Estimates, from a fitted model

Columns: ML-estimated fundamental band gap [electron-volts]; ML-estimated total thermal conductivity [W/(cm K)]; ML-estimated volume per atom [Å³ per atom]; ML-estimated formation energy [eV/atom]
BaLiB5O9: 5.64, 0.0244, 10.9, -2.80
rhombohedral Sc0.95Ta0.05TlTe2 (R-3m): 0.60, 0.0091, 31, -1.00
Ba1.6Sr0.4P2O7: 7.02, 0.0151, 15.4, -3.12
SrReH9: 3.73, 0.0223, 9.7, -0.22
BaCsF3: 9.84, 0.0155, 24, -3.64
Ag17SbAs6S25: 1.67, 0.00327, 22, -0.15
MgC2N2O2: 5.27, 0.059, 10.6, -1.11
LiSi2As3: 1.66, 0.129, 21, -0.29
BaFe0.3Al0.7Se2F: 1.94, 0.0117, 24, -2.27
FePO: 0.51, 0.144, 10.9, -1.23
Sr0.8Ba1.2SmTaO6: 4.39, 0.0166, 15.2, -3.45
RbY9(Zn2S9)2: 2.66, 0.0210, 24, -2.01
Al0.91Ga0.09N: 5.71, 0.295, 10.6, -1.56
Ca2SrO3: 6.29, 0.086, 14.9, -3.23
Li0.95GaH0.05O2: 5.48, 0.111, 10.8, -2.33
GeNa2TeF3 (P21/c): 3.06, 0.0119, 19.0, -2.16